crystal	space group	theory	estimated electronic band gap [eV]
triclinic CsGdMnTe₃	P1̄, triclinic	ML-r2SCAN+rVV10	1.63
tetragonal Ca₂RhPtN	P4/mmm, tetragonal	ML-r²SCAN	0.00